Approximate values from a learned model for known or invented materials (not first-principles results)

With ML-r²SCAN+U, we obtain for monoclinic NaFeV$_{2}$O$_{7}$ (sodium iron vanadium oxide) (C2, monoclinic) (remark: without LO-TO splitting) a highest phonon wavenumber at q = 0 (without LO–TO splitting) of 967 1/cm.
With ML-DFT (r2SCAN), we obtain for Sr2ZnTe2OS6 (P-421m) (remark: without LO-TO splitting) a highest phonon wavenumber at q = 0 (without LO–TO splitting) of 589 1/cm.
With ML-DFT (r2SCAN), we obtain for rhombohedral Ba$_{4}$CRu$_{3}$O$_{12}$ (R$\bar{3}$m, rhombohedral) (remark: without LO-TO splitting) a highest phonon wavenumber at q = 0 (without LO–TO splitting) of 1126 1/cm.
Calculations on tetragonal Co$_{2}$Ba$_{2}$OS$_{2}$F$_{2}$ (I4/mmm, tetragonal) with ML-DFT (r2SCAN) (remark: without LO-TO splitting) yield a highest phonon wavenumber at q = 0 (without LO–TO splitting) of 413 1/cm.
With ML-DFT (r2SCAN), we obtain for Na2CdSi2O6 (Pmn21) (remark: without LO-TO splitting) a highest phonon wavenumber at q = 0 (without LO–TO splitting) of 1084 1/cm.
Calculations on tetragonal YInWO$_{6}$ (yttrium indium tungsten oxide) (P4$_{2}$nm, tetragonal) with ML-DFT (r2SCAN) (remark: without LO-TO splitting) yield a highest phonon wavenumber at q = 0 (without LO–TO splitting) of 837 1/cm.
Calculations on cubic NaPt$_{3}$O$_{4}$ (sodium platinum oxide) (Pm$\bar{3}$n, cubic) with ML-DFT (r2SCAN) (remark: without LO-TO splitting) yield a highest phonon wavenumber at q = 0 (without LO–TO splitting) of 611 1/cm.
Calculations on cubic Y$_{3}$Al$_{3}$V$_{2}$O$_{12}$ (yttrium aluminum vanadium oxide) (Ia$\bar{3}$d, cubic) with ML-DFT (r2SCAN) (remark: without LO-TO splitting) yield a highest phonon wavenumber at q = 0 (without LO–TO splitting) of 840 1/cm.
With ML-DFT (r2SCAN), we obtain for Co21Sn2Be6 (Fm-3m) (remark: without LO-TO splitting) a highest phonon wavenumber at q = 0 (without LO–TO splitting) of 476 1/cm.
Calculations on rhombohedral Mg$_{3}$B$_{7}$O$_{13}$I (R3c, rhombohedral) with ML-r²SCAN+U (remark: without LO-TO splitting) yield a highest phonon wavenumber at q = 0 (without LO–TO splitting) of 1319 1/cm.
With ML-DFT (r2SCAN), we obtain for RbNa2LiF4 (Cmcm) (remark: without LO-TO splitting) a highest phonon wavenumber at q = 0 (without LO–TO splitting) of 549 1/cm.
With ML-r²SCAN+rVV10, we obtain for cubic NaLiMg$_{2}$P$_{2}$ (sodium lithium magnesium phosphide) (F$\bar{4}$3m, cubic) (remark: without LO-TO splitting) a highest phonon wavenumber at q = 0 (without LO–TO splitting) of 371 1/cm.